compound, space group, theory, D(EF) [per eV per atom]
Ti2TaGaN2, P63/mmc, ML-r2SCAN, 0.35